Surrogate-model predictions

surrogate r2SCAN+rVV10 predicts that hexagonal La(0001)/cubic ScAuSn(100) (remark: this method failed a lab check: work of separation) has a separation work of 2.27 J/m2.

surrogate r2SCAN+rVV10 predicts that cubic AlSb(100)/tetragonal BiOI(001) has a separation work of 0.26 J/m2.

surrogate r2SCAN+rVV10 predicts that rhombohedral RbNdO2(0001)/rhombohedral Bi2Te2S(0001) has a separation work of 0.36 J/m2.

surrogate r2SCAN+rVV10 gives orthorhombic Ir2Si(001)/hexagonal NbN(10-12) a separation work of 4.7 J/m2.

surrogate r2SCAN+rVV10 gives CoAl(110)/CeO2(110) (remark: this method failed a lab check: a work of adhesion's change between two substrates) an ideal work of separation (W_sep) of 1.56 J/m2.

surrogate r2SCAN+rVV10 gives Tl(0001)/LiF(001) (remark: this method failed a lab check: a work of adhesion's change between two substrates) an ideal work of separation (W_sep) of 0.29 J/m2.

surrogate r2SCAN+rVV10 gives cubic Y2C3(110)/orthorhombic PrScO3(001) (remark: this method failed a lab check: work of separation) a separation work of 1.76 J/m2.

surrogate r2SCAN+rVV10 gives Ir(111) on C(110) (diamond structure) (remark: this method failed its lab check) an ideal work of separation (W_sep) of 4.67 J/m2.

surrogate r2SCAN+rVV10 predicts that cubic TiC(100)/tetragonal InGaAs2(112) [zincblende (110)] (remark: this method failed a lab check: work of separation) has a separation work of 0.79 J/m2.

surrogate r2SCAN+rVV10 predicts that R-3m Bi4Se3(0001) on Pnma Pt3Ge2(001) has a separation work of 0.86 J/m2.

surrogate r2SCAN+rVV10 gives hexagonal Sc5Si3(0001)/cubic TbMg(110) a separation work of 1.84 J/m2.

surrogate r2SCAN+rVV10 predicts that trigonal CaIr2P2(0001)/rhombohedral MoS2(0001) has a separation work of 0.67 J/m2.